Estimated by a model fitted to DFT

{"compound": "orthorhombic AgCuS(010)/orthorhombic PrScO3(100)", "method": "ML-estimated r2SCAN+rVV10", "ideal work of separation (W_sep) [J/m²]": 0.8}
{"compound": "Ti(0001)/SiC(110) (zinc blende type) stack", "method": "ML-estimated r2SCAN+rVV10", "remark": "this method failed its lab check", "separation work [J/m²]": 4.68}
{"compound": "cubic Pd3Sn(111)/rhombohedral RbSmSe2(10-14)", "method": "ML-estimated r2SCAN+rVV10", "remark": "this method failed a lab check: work of separation", "ideal work of separation (W_sep) [J/m²]": 0.87}
{"compound": "L12 VRh3(110)/cubic C(110)", "method": "ML-estimated r2SCAN+rVV10", "remark": "this method failed a lab check: work of separation", "ideal work of separation (W_sep) [J/m²]": 4.72}
{"compound": "hexagonal ZnO(10-10)/tetragonal SrMoO4(101)", "method": "ML-estimated r2SCAN+rVV10", "ideal work of separation (W_sep) [J/m²]": 0.85}
{"compound": "body-centered cubic Na(110)/trigonal SiO2(01-11)", "method": "ML-estimated r2SCAN+rVV10", "remark": "this method failed a lab check: work of separation", "ideal work of separation (W_sep) [J/m²]": 2.07}
{"compound": "Fm-3m Al(110) on P43212 Cu2S(102)", "method": "ML-estimated r2SCAN+rVV10", "remark": "this method failed a lab check: work of separation", "ideal work of separation (W_sep) [J/m²]": 1.54}
{"compound": "Pnma PtGe(001) on I41/a SrMoO4(001)", "method": "ML-estimated r2SCAN+rVV10", "remark": "this method failed a lab check: work of separation", "ideal work of separation (W_sep) [J/m²]": 0.52}